Machine-learning estimates, not calculations

Fd-3m ZnRh2O4(110) on R-3c AlF3(11-20); ML-predicted r2SCAN+rVV10; work of separation: 0.79 J/m²
VB (010) [Cmcm]/PtSi (100) [Pnma]; ML-predicted r2SCAN+rVV10; work of separation: 4.24 J/m²
Rb2PtCl6 (111) [Fm-3m]/CaMg2Bi2 (0001) [P-3m1]; ML-predicted r2SCAN+rVV10; work of separation: 0.61 J/m²
Au (111) [Fm-3m]/PtSn2 (111) [Fm-3m]; ML-predicted r2SCAN+rVV10; work of separation: 1.71 J/m²
Ti2AlN (0001) [P63/mmc]/YbIn (110) [Pm-3m]; ML-predicted r2SCAN+rVV10; work of separation: 3.17 J/m²
MnBi (10-10) [P63/mmc]/SrCl2 (111) [Fm-3m]; ML-predicted r2SCAN+rVV10 (remark: this method failed a lab check: work of separation); work of separation: 0.36 J/m²
Nb3Se4 (10-10) [P63/m]/Ba3MgNb2O9 (11-20) [P-3m1]; ML-predicted r2SCAN+rVV10 (remark: this method failed a lab check: work of separation); work of separation: 1.46 J/m²
TiAl (110) [P4/mmm]/BiInO3 (110) [Pna21]; ML-predicted r2SCAN+rVV10 (remark: this method failed a lab check: work of separation); work of separation: 1.85 J/m²
Mo3Ge (100) [Pm-3n]/ZrTe2 (0001) [P-3m1]; ML-predicted r2SCAN+rVV10; work of separation: 1.69 J/m²
DyH2 (110) [Fm-3m]/PdSi (111) [Pnma]; ML-predicted r2SCAN+rVV10; work of separation: 2.09 J/m²
TiC (100) [Fm-3m]/CuI (100) [F-43m]; ML-predicted r2SCAN+rVV10 (remark: this method failed a lab check: work of separation); work of separation: 0.84 J/m²
LaMg2 (100) [Fd-3m]/HoTe (100) [Fm-3m]; ML-predicted r2SCAN+rVV10; work of separation: 1.36 J/m²
P63mc MoN(10-10) on Cmcm Sr3Sn2O7(100); ML-predicted r2SCAN+rVV10 (remark: this method failed a lab check: work of separation); work of separation: 1.23 J/m²
Ta2Si (112) [I4/mcm]/GdAlO3 (110) [Pnma]; ML-predicted r2SCAN+rVV10 (remark: this method failed a lab check: work of separation); work of separation: 2.39 J/m²
Co2FeAl (100) [Fm-3m]/CoGe2 (111) [Cmce]; ML-predicted r2SCAN+rVV10; work of separation: 4.01 J/m²
NbAs2 (20-1) [C2/m]/Nd2O2Se (0001) [P-3m1]; ML-predicted r2SCAN+rVV10 (remark: this method failed a lab check: work of separation); work of separation: 0.92 J/m²
Ca (111) in contact with ZnTiO3 (0001); ML-predicted r2SCAN+rVV10 (remark: this method failed a lab check: a work of adhesion's change between two substrates); work of separation: 2.2 J/m²
MoP (0001) [P-6m2]/Cu (111) [Fm-3m]; ML-predicted r2SCAN+rVV10; work of separation: 4.04 J/m²
PdGa (100) [P213]/SrIn2P2 (0001) [P63/mmc]; ML-predicted r2SCAN+rVV10 (remark: this method failed a lab check: work of separation); work of separation: 1.98 J/m²
TmAu (110) [Pm-3m]/CdSe (11-20) [P63mc]; ML-predicted r2SCAN+rVV10 (remark: this method failed a lab check: work of separation); work of separation: 1.43 J/m²
LaS (100) [Fm-3m]/IrAs3 (110) [Im-3]; ML-predicted r2SCAN+rVV10 (remark: this method failed a lab check: work of separation); work of separation: 1.94 J/m²
BaNb4O6 (100) [P4/mmm]/PtSn (10-10) [P63/mmc]; ML-predicted r2SCAN+rVV10; work of separation: 2.19 J/m²
P-6m2 WC(10-10) on R-3m KBiS2(10-14); ML-predicted r2SCAN+rVV10 (remark: this method failed a lab check: work of separation); work of separation: 0.84 J/m²
Mg (0001) [P63/mmc]/Ca2Al2O5 (110) [Ima2]; ML-predicted r2SCAN+rVV10 (remark: this method failed a lab check: work of separation); work of separation: 1.22 J/m²
K (111) [Im-3m]/BaZnOS (001) [Cmcm]; ML-predicted r2SCAN+rVV10 (remark: this method failed a lab check: work of separation); work of separation: 0.56 J/m²
NiGe (001) [Pnma]/RbErO2 (10-14) [R-3m]; ML-predicted r2SCAN+rVV10 (remark: this method failed a lab check: work of separation); work of separation: 1.13 J/m²
InP (111)A [F-43m]/Li2O (111) [Fm-3m]; ML-predicted r2SCAN+rVV10; work of separation: 0.4 J/m²
Al (111) [Fm-3m]/TiN (100) [Fm-3m]; ML-predicted r2SCAN+rVV10; work of separation: 1.2 J/m²
Mg3Sb2 (10-11) [P-3m1]/BaS3 (100) [P-421m]; ML-predicted r2SCAN+rVV10; work of separation: 0.6 J/m²
Nb5Se4 (100) [I4/m]/HfC (100) [Fm-3m]; ML-predicted r2SCAN+rVV10; work of separation: 0.82 J/m²
I4/mmm Ba2ZnN2(101) on R-3m BaTiF6(01-12); ML-predicted r2SCAN+rVV10; work of separation: 0.52 J/m²
Pmn21 Cu2CdSiSe4(010) on P-3m1 Nd2O3(0001); ML-predicted r2SCAN+rVV10; work of separation: 0.71 J/m²